These calculated values have been blurred a little, so none is exact.

At the approximate r²SCAN level, the segregation energy per defect for the Ir Σ5(310) GB with S inserted into cavity 1 is -1.67 eV.
Using approximate r²SCAN, we find that the transition level above valence band (-3/-4) for Cd on Ga's site next to a vacancy of Ga in zinc-blende GaP (F-43m) (remark: Cd_Ga–v_Ga can rearrange into a lower defect) is 1.21 eV.
When a Ca–N defect pair (Ca_Ga–N_O) in beta-Ga2O3 (C2/m, No. 12) (remark: Ca_Ga–N_O(+1) has rearranged away from the named sites; the host may rearrange around Ca_Ga–N_O(+1)) is treated with approximate r²SCAN, the metastable transition level above valence band (+1/0) is 1.6 eV.
The approximate HSE value of the migration barrier (along [0 0 1]) for Sn diffusing interstitially in α-quartz GeO2 (P3_121, No. 152, q=+2) is about 0.2 eV.
For O in W at 700 K, the approximate r²SCAN segregation energy at the deepest site is about -3.49 eV.
Using approximate HSE, we find that the binding energy (positive if they attract) (between neutral defects) for a Cd–Te defect pair (Cd_Ga–Te_P) in GaP is about 3.2 eV.
The binding energy (positive if they attract) (Mg_Hf(-2) + N_O(+1) → Mg_Hf–N_O(-1)) that approximate r²SCAN assigns to a Mg–N defect pair (Mg_Hf–N_O) in o-HfO2 (Pca2_1, No. 29) (remark: Mg_Hf–N_O(-1) has rearranged away from the named sites; the host may rearrange around Mg_Hf–N_O(-1)) is 1.0 eV.
The approximate r²SCAN+rVV10 with HSE06 band edges prediction for the hole barrier from the lower sheet into the upper of Mo0.75W0.25Se2 on MoSSe (remark: this method failed a lab check: barrier for holes) is about -0.2 eV.
[approximate HSE] The transition level below conduction band (+1/0) for a P dopant on a Si site neighboring a vanadium dopant on a Si site in 4H-SiC is 1.45 eV.
The value we adopt for the approximate HSE binding energy (positive if they attract) (between neutral defects) of N on S's site next to interstitial H in 2H-MoS2 (P63/mmc) is about 3.95 eV.
With the approximate HSE functional, the binding energy (positive if they attract) (between neutral defects) for a Ga–Cu defect pair (Ga_Si–Cu_i) in quartz (SiO2) (P3_221, No. 154) works out to about 6.87 eV.
In this work, the hole barrier from the lower sheet into the upper for a WSeS/HfSe2 heterobilayer (remark: this method failed a lab check: barrier for holes) at the approximate r²SCAN+rVV10 with HSE06 band edges level is about -0.3 eV.
The table lists the approximate HSE06 (Ansatz, unrelaxed) shift of the electron barrier for substitutional As on Si site 2 (2 Ge and 2 Si neighbors) in layer 3 of the a-Ti0.50(Si,Ge)0.50/Si0.5Ge0.5 interface (sample 12) as about -1.04 eV.
